Rough figures, taken from calculations and perturbed at random

α-Al2O3, substitutional Ge on the Al sublattice next to Zn in place of one Al atom by approximate HSE06 (remark: some electrons of Ge_Al–Zn_Al(-4) may be the host's own; Ge_Al–Zn_Al(-4) may not be converged) => distance of the -2/-4 level below the conduction band 0.86 eV
hexagonal La2O3 [P-3m1], F on O's site next to N on O's site by approximate HSE06 (remark: the host may rearrange around F_O–N_O(+6); F_O–N_O(+6) may not be converged; the host may rearrange around F_O–N_O(+5); F_O–N_O(+5) may not be converged) => transition level below conduction band (+6/+5) 4.14 eV
wurtzite AlN [P63mc], nearest-neighbor pair of Ti replacing an Al atom and Ga substituting for Al by approximate HSE06 => transition level below conduction band (+1/0) 2.55 eV
hafnon, HfSiO4, P on Si's site next to a vacancy of Hf by approximate HSE06 (remark: P_Si–v_Hf can rearrange into a lower defect) => ε(-1/-3) measured down from the conduction band edge 5.54 eV
wurtzite GaN, N at an interstitial site paired with the N interstitial at nearest-neighbour distance by approximate HSE06 => energy of the +1/0 transition below the conduction band bottom 0.92 eV
3C-SiC, N on C's site next to a vacancy of Si by approximate HSE06 => 0/-1 transition level relative to the CBM (downward) 0.8 eV
rutile TiO2 [P42/mnm], vacant O site immediately neighbouring the V_Ti defect by approximate HSE06 (remark: sensitive to the host's soft mode; the host may rearrange around v_O–v_Ti(+1)) => depth of the +1/-2 level below the CBM 1.93 eV
zinc-blende ZnS [F-43m], Cl on S's site next to Cl on S's site by approximate HSE06 (remark: the host may rearrange around Cl_S–Cl_S(0)) => charge transition level (+2/0) below the conduction band minimum 0.52 eV